Machine-learning estimates, not calculations

polar orthorhombic HfO2, nearest-neighbor pair of an O interstitial and an extra, interstitial Cr atom by ML-HSE06 => binding energy, neutral complex from neutral partners 3.39 eV